Neural-network predictions for possibly hypothetical materials (not calculations)

Na2Ca3PuMg3Al2O12 in Cm by ML-r2SCAN -> formation energy -3.00 eV/atom